{"compound": "Sn2TeO5", "space_group": "P2_1/c", "system": "Sn and Te on each other's sites, charge: 0", "method": "ML-r²SCAN+rVV10", "close anti-site pair energy [eV]": 1.99}
{"compound": "MgRu intermetallic", "space_group": "P6_3/mmc", "system": "Mg and Ru on each other's sites, charge: 0", "method": "ML-DFT (r2SCAN)", "close anti-site pair energy [eV]": 1.53}
{"compound": "CaCoSi", "space_group": "P4/nmm", "system": "Co and Si on each other's sites, charge: 0", "method": "ML-r²SCAN+rVV10", "close anti-site pair energy [eV]": 3.08}
{"compound": "Mn4Co5Si4", "space_group": "P-43m", "system": "Mn and Co on each other's sites, charge: 0", "method": "ML-DFT (r2SCAN)", "close anti-site pair energy [eV]": 0.38}
{"compound": "AgZn4Ga4 intermetallic", "space_group": "Amm2", "system": "Ag and Ga on each other's sites, charge: 0", "method": "ML-DFT (r2SCAN)", "close anti-site pair energy [eV]": -0.13}
{"compound": "CaSi8Ni4Se16O5", "space_group": "P-1", "system": "Si and Ni on each other's sites, charge: 0", "method": "ML-DFT (r2SCAN)", "close anti-site pair energy [eV]": 3.35}
{"compound": "chalcopyrite-type BeSiP2", "system": "Be and P on each other's sites, charge: 0", "method": "ML-DFT (r2SCAN)", "close anti-site pair energy [eV]": 2.90}
{"compound": "Nb3CuC (niobium copper carbide)", "space_group": "Cmcm", "system": "C and Nb on each other's sites, charge: 0", "method": "ML-DFT (r2SCAN)", "close anti-site pair energy [eV]": 8.04}
{"compound": "Mg3RuO5 (magnesium ruthenium oxide)", "space_group": "Cc", "system": "Ru and Mg on each other's sites, charge: 0", "method": "ML-DFT (r2SCAN)", "close anti-site pair energy [eV]": 0.78}
{"compound": "Y10Mg2Sc15Ga3Ag20", "space_group": "P4mm", "system": "Sc and Ag on each other's sites, charge: 0", "method": "ML-DFT (r2SCAN)", "close anti-site pair energy [eV]": 0.71}
{"compound": "Mg2Zr6N9 (magnesium zirconium nitride)", "space_group": "C2", "system": "Mg and Zr on each other's sites, charge: 0", "method": "ML-DFT (r2SCAN)", "close anti-site pair energy [eV]": -0.38}
{"compound": "HgRaGa2O4 (mercury radium gallium oxide)", "space_group": "P-6m2", "system": "Hg and Ra on each other's sites, charge: 0", "method": "ML-DFT (r2SCAN)", "close anti-site pair energy [eV]": 2.94}
{"compound": "MnCr2O4 (manganese chromium oxide)", "space_group": "Ima2", "system": "Cr and Mn on each other's sites, charge: 0", "method": "ML-r²SCAN+U", "close anti-site pair energy [eV]": 1.29}
{"compound": "V2W2O11 (vanadium tungsten oxide)", "space_group": "R-3m", "system": "W and V on each other's sites, charge: 0", "method": "ML-DFT (r2SCAN)", "close anti-site pair energy [eV]": 0.69}
{"compound": "Li6LaAlAs4", "space_group": "P2/c", "system": "As and Al on each other's sites, charge: 0", "method": "ML-DFT (r2SCAN)", "close anti-site pair energy [eV]": 3.02}
{"compound": "Cr2GeC", "space_group": "P6_3/mmc", "system": "Cr and Ge on each other's sites, charge: 0", "method": "ML-DFT (r2SCAN)", "close anti-site pair energy [eV]": 2.75}